Compound & Space group & System & Functional & Remark & Result \\
\hline
LaAl$_{0.5}$In$_{0.5}$O$_{3}$–NaSbO$_{3}$ heterointerface grown on SrGeO$_{3}$(001) & - & - & an ML model of a dielectric-dependent hybrid + SOC & this method failed a lab check & valence band offset ΔE$_{v}$ (positive if lower in NaSbO$_{3}$) 1.0 eV \\
tetragonal Ru$_{4}$TaY$_{3}$(114) surface & I4/mmm & - & ML-DFT (r2SCAN) & - & work function Φ 3.7 eV \\
rhombohedral GaNi$_{2}$RuSc$_{4}$(0001) surface & R-3m & - & ML-DFT (r2SCAN) & - & work function Φ 3.6 eV \\
orthorhombic Cu$_{2}$O$_{5}$Sc$_{2}$(110) surface & Pna2$_{1}$ & - & ML-DFT (r2SCAN) & - & surface energy 1.2 J m-2 \\
glassy SiO$_{2}$–Ga$_{2}$O$_{3}$–ZnO (84.8 mol% SiO$_{2}$, 8.7 mol% Ga$_{2}$O$_{3}$, 6.5 mol% ZnO) & - & - & ML-r2SCAN+rVV10 & a learned potential made the glass & material density 2.6 g/cc \\
rhombohedral AlNb$_{2}$Ni & R-3 & - & ML-DFT (r2SCAN) & - & ΔH$_{f}$ -0.3 eV atom⁻¹ \\
tetragonal F$_{8}$Na$_{3}$P & I422 & - & ML-DFT (r2SCAN) & - & estimated bandgap 6.9 eV \\
orthorhombic InNaTe$_{2}$ & Pna2$_{1}$ & - & ML-DFT (r2SCAN) & - & r2SCAN-calculated ε$_{inf}$ 5.7 \\
tetragonal H$_{8}$MnNa$_{3}$ & I-42m & - & ML-r2SCANh & - & estimated bandgap 3.2 eV \\
AlTi4N4 & I4/m & (321) surface & ML-DFT (r2SCAN) & - & surface energy 1.6 J m-2 \\
orthorhombic Mo$_{3}$N$_{2}$ & Immm & - & ML-hybrid DFT (HSE06) & - & estimated bandgap 0.0 eV \\
SrAc2O4 & Pnma & - & ML-GW (G0W0@r2SCAN) & - & estimated bandgap 5.0 eV \\
rhombohedral GeMgO$_{8}$S$_{2}$ & R-3 & - & ML-hybrid DFT (HSE06) & - & estimated bandgap 6.0 eV \\
tetragonal Al$_{2}$NbPt$_{3}$(101) surface & P-4m2 & - & ML-DFT (r2SCAN) & - & surface energy 2.0 J m-2 \\
Ti6Ni2Hg2Te2S & P4/nmm & - & ML-r2SCAN+rVV10 & - & estimated bandgap 0.0 eV \\
ZrTe(10-11)/ZnSiAs$_{2}$(110) interface & - & - & ML-r2SCAN+rVV10 & this method failed a lab check & interfacial work of separation 1.9 J m-2 \\
rhombohedral CrF$_{6}$Sc & R-3 & - & ML-r2SCAN+U & - & bulk modulus B 21 GPa \\
rhombohedral ordered Sr$_{0.5}$Ca$_{0.5}$Te & R-3m & H in an interstitial position & ML-DD-RSH-CAM & further charges may be stable & transition level ε(0/1+) measured from the VBM 1.3 eV \\
glassy Mg$_{0.4}$Hf$_{0.36}$Zr$_{0.24}$O$_{1.31}$N$_{0.2}$ & - & - & ML-r2SCAN+rVV10 & a learned potential made the glass & formation energy E$_{f}$ -3.2 eV atom⁻¹ \\
Li6LaAs3 & R-3m & As on La's site & ML-hybrid DFT (HSE06) & further charges may be stable & transition level ε(1-/0) measured from the VBM 0.8 eV \\
rhombohedral BiGaInSb & R3m & - & ML-r2SCAN+rVV10, quasi-harmonic to first order & - & r²SCAN orientation-averaged coefficient of linear thermal expansion at 300 K 6 ppm/K \\
rhombohedral B$_{5}$Lu$_{3}$Tm$_{2}$ & R-3m & neutral missing Lu atom, Lu-rich & ML-DFT (r2SCAN) & - & energy of formation 3.2 eV \\
c-BN(001) covered by Rh$_{3}$Se$_{8}$ & - & - & ML-r2SCAN with HSE06 band edges & this method failed a lab check & n-type SBH 3.7 eV \\
rhombohedral B$_{2}$CaO$_{6}$Si & R-3 & substitutional Al impurity at the Si site & ML-r2SCAN with HSE06 band edges & further charges may be stable & transition level ε(1-/0) measured from the VBM 1.7 eV \\
glassy La$_{2}$O$_{3}$–HfO$_{2}$–Ta$_{2}$O$_{5}$ (31.9 mol% La$_{2}$O$_{3}$, 55.1 mol% HfO$_{2}$, 13 mol% Ta$_{2}$O$_{5}$) & - & - & ML-DFT (r2SCAN) & a learned potential made the glass & static dielectric constant ε$_{0}$ 22 \\
CuPd(110) on HfO2(101) (tetragonal zirconia structure) & - & - & ML-r2SCAN+rVV10 with HSE06 band edges & - & n-type SBH 2.7 eV \\
rhombohedral KO$_{3}$Sb & R-3 & - & ML-DFT (r2SCAN) & - & ε$_{inf}$ 3.0 \\
film of crystalline HfTa on amorphous Al$_{2}$O$_{3}$, interfacial oxygen 7 nm⁻² & - & - & ML-DFT (r2SCAN) & a learned potential made the glass & unrelaxed work of separation 2.3 J m-2 \\
YScPd2Bi2 & Pm & P on Bi's site & ML-DD-RSH-CAM & further charges may be stable & transition level ε(1-/0) measured from the VBM 0.4 eV \\
orthorhombic Mo$_{3}$RuV$_{4}$ & Pmmm & - & ML-r2SCAN, from the Fermi surface & - & average Drude plasma frequency 6.2 eV \\
orthorhombic As$_{4}$CuGeNb & Imm2 & - & ML-DFT (r2SCAN) & - & electron-phonon resistivity at 300 K 56 uOhm cm \\
KYMnO$_{4}$ & Pnma, #62 & - & ML-r2SCAN+U & without LO-TO splitting & highest optical phonon frequency at Γ 759 cm⁻¹ \\